Estimated by a model fitted to DFT

When hexagonal Co(0001) on cubic YIr₂(111) is calculated with ML-estimated r2SCAN+rVV10, the work of separation per unit area is 3.3 J m-2.
We ran ML-estimated r2SCAN+rVV10 on hcp Os(101̄0) on tetragonal TeO₂(101) (remark: this method failed a lab check: work of separation) and found that its work of separation per unit area is 1.5 J m-2.
We ran ML-estimated r2SCAN+rVV10 on β-W(111) on D88 Ti₅Si₃(0001) and found that its work of separation per unit area is 5.4 J m-2.